Estimated by a model fitted to DFT

tetragonal CuMnAs(001) grown on orthorhombic ScGe2(001)
functional: estimated r2SCAN+rVV10
work of separation per unit area: 2.72 J/m²

cubic MgPd(111) grown on hexagonal Re(10-10)
functional: estimated r2SCAN+rVV10
work of separation per unit area: 3.32 J/m²

C49 HfGe2(001) grown on cubic Ba3SnO(110)
functional: estimated r2SCAN+rVV10
work of separation per unit area: 1.09 J/m²

orthorhombic PtGe2(110) grown on tetragonal FeNi(101)
functional: estimated r2SCAN+rVV10
work of separation per unit area: 2.73 J/m²

face-centered cubic Pd(100) grown on defect chalcopyrite ZnIn2Se4(100)
functional: estimated r2SCAN+rVV10
remark: this method failed a lab check: work of separation
work of separation per unit area: 2.02 J/m²

face-centered cubic Au(111) grown on monoclinic NbAs2(001)
functional: estimated r2SCAN+rVV10
work of separation per unit area: 2.39 J/m²

CrSi2-type TaGe2(0001) grown on D8m W5Si3(110)
functional: estimated r2SCAN+rVV10
work of separation per unit area: 3.91 J/m²

Pnnm CrB4(100) on Pnma TaVO5(100)
functional: estimated r2SCAN+rVV10
remark: this method failed a lab check: work of separation
work of separation per unit area: 2.13 J/m²

hexagonal Ti2GaC(0001) grown on hexagonal Co(0001)
functional: estimated r2SCAN+rVV10
work of separation per unit area: 5.07 J/m²

tetragonal YB4(001) grown on cubic HfRu(100)
functional: estimated r2SCAN+rVV10
work of separation per unit area: 5.75 J/m²

Pb(111) on a RuO2(100) substrate
functional: estimated r2SCAN+rVV10
remark: this method has passed no lab check, and failed one on pairs that react
interface separation energy: 1.09 J/m²

P63/mcm Hf5Al3N(0001) on P4/mmm CoPt(001)
functional: estimated r2SCAN+rVV10
work of separation per unit area: 4.64 J/m²

CrB-type TaB(010) grown on tetragonal SrGa4(112)
functional: estimated r2SCAN+rVV10
work of separation per unit area: 3.71 J/m²

orthorhombic IrSi(101) grown on bct In(101)
functional: estimated r2SCAN+rVV10
work of separation per unit area: 1.96 J/m²

P63mc Ru7B3(10-10) on Pbca ZnAs(100)
functional: estimated r2SCAN+rVV10
remark: this method failed a lab check: work of separation
work of separation per unit area: 2.49 J/m²

L12 ThRh3(110) grown on orthorhombic RuSb2(101)
functional: estimated r2SCAN+rVV10
remark: this method failed a lab check: work of separation
work of separation per unit area: 3.4 J/m²

cubic YZn(111) grown on hexagonal HfB2(10-11)
functional: estimated r2SCAN+rVV10
work of separation per unit area: 3.15 J/m²

Ca(001) on a Mo2C(111) substrate
functional: estimated r2SCAN+rVV10
remark: this method has passed no lab check, and failed one on pairs that react
interface separation energy: 2.25 J/m²

Sr(001) on a Mo2N(101) substrate
functional: estimated r2SCAN+rVV10
remark: this method has passed no lab check, and failed one on pairs that react
interface separation energy: 2.37 J/m²

hexagonal V2AlC(10-10) grown on tetragonal CuInSe2(101)
functional: estimated r2SCAN+rVV10
remark: this method failed a lab check: work of separation
work of separation per unit area: 1.27 J/m²

Ca(001) on a MgWO4(−111) substrate
functional: estimated r2SCAN+rVV10
remark: this method failed a lab check: a work of adhesion's change between two substrates
interface separation energy: 1.64 J/m²

cubic PbSe(110) grown on orthorhombic ZnCl2(010)
functional: estimated r2SCAN+rVV10
work of separation per unit area: 0.56 J/m²

Pnma SrY2O4(100) on P3121 BiPO4(0001)
functional: estimated r2SCAN+rVV10
work of separation per unit area: 1.09 J/m²

tetragonal YSi2(001) grown on chalcopyrite MgGeP2(001)
functional: estimated r2SCAN+rVV10
remark: this method failed a lab check: work of separation
work of separation per unit area: 1.94 J/m²